## a-SiO2–P2O5–K2O (51.9 mol% SiO2, 25.2 mol% P2O5, 23 mol% K2O)
ML-r2SCAN+rVV10 results
remark: a learned potential made the glass
mass density ρm: 2.39 g/cm^3

## ScPO4 (I41/amd), interstitial Pd
an ML model of the study of a defect (r2SCAN, against HSE06's band edges) results
remark: further charges may be stable
defect formation energy (DFE) with EF at the center of the band gap, under defect-favoring growth conditions: 5.39 eV

## Na2CaCl4 (Pbam, No. 55), (1 0 1)-oriented surface
ML-r2SCAN results
surface energy: 0.26 J m⁻²

## Na2ZnCdAg2Cl8 (P21/c, No. 14)
ML-HSE06 results
high-frequency dielectric constant: 3.05

## AlP0.25As0.75/Al0.8125In0.1875P interface, (001) orientation, at the in-plane lattice constant of GaP
ML-HSE06 with spin–orbit coupling results
remark: this method failed a lab check
band offset VBM(AlAs0.75P0.25) − VBM(In0.1875Al0.8125P): 0.37 eV

## Ca3Se2O (Immm)
ML-HSE06 results
high-frequency dielectric constant: 4.58

## Li2SnSe3 (Cmc21, No. 36), (2 0 1)-oriented surface
ML-r2SCAN+rVV10 results
surface energy: 0.44 J m⁻²

## Cu2CdSnSe2S2 (C2), interstitial H, in the growth that favours it most
ML-r2SCAN with HSE06 band edges results
remark: further charges may be stable
defect formation energy E^f for a mid-gap Fermi level: 1.29 eV

## Hf5AlN4 (Cmcm, No. 63)
ML-r2SCAN results
estimated band gap: 0.00 eV

## CaUZn2Ge2 (P-3m1, No. 164), (0001)-oriented surface
ML-r2SCAN results
surface energy: 1.12 J m⁻²

## a-Si0.76La0.24O1.46N0.28
ML-r2SCAN+rVV10 results
remark: a learned potential made the glass
elastic modulus (E): 86 GPa

## Pd2Si on β-Ga2O3(100)
ML-r2SCAN with HSE06 band edges results
remark: this method failed a lab check
electron Schottky barrier: 0.53 eV

## Rb2Na3TcO6 (I4/mmm, No. 139)
ML-r2SCAN results
conduction-band effective mass: 1.85 m₀

## K2NaTaO4 (I-4, No. 82)
ML-r2SCAN results
conduction-band effective mass: 0.56 m₀

## BaCa3SnO6 (R3, No. 146), europium at the calcium position (Eu_Ca)
ML-HSE06 results
remark: further charges may be stable
charge-state transition level (+1/0) referenced to the VBM: 3.03 eV

## aluminum, Ir as a dilute alloying solute
ML-r2SCAN results
solution energy E_sol (elemental solute reference): -2.21 eV

## Nb(110)/1L-SnSe
ML-r2SCAN+rVV10 results
unrelaxed work of adhesion: 4.10 J m⁻²

## SrSiAs2 (I-42d, No. 122), germanium at the arsenic position (Ge_As), growth conditions giving the lowest defect formation energy
ML-r2SCAN with HSE06 band edges results
remark: further charges may be stable
defect formation energy E^f for a mid-gap Fermi level: 0.90 eV

## RuBr2 (P-3m1), (10-11) surface
ML-r2SCAN+rVV10 results
VBM depth below vacuum: 5.31 eV

## monolayer BiOBr on PdBi2
ML-r2SCAN+rVV10 results
unrelaxed work of adhesion: 0.28 J m⁻²

## Zn3Fe2Au4O12 (P31m), interstitial H
ML-HSE06 results
remark: further charges may be stable
charge-state transition level (+1/0) referenced to the VBM: 1.92 eV

## CsRb2Cu3P2 (R-3m, No. 166)
ML-r2SCAN+rVV10 results
conduction-band effective mass: 0.39 m₀

## Ta6Si7 (R-3m, No. 166)
ML-r2SCAN results
bulk resistivity at room temperature: 53 uOhm cm

## C4BN (I4/mmm, No. 139)
ML-r2SCAN results
bulk resistivity at room temperature: 10.5 uOhm cm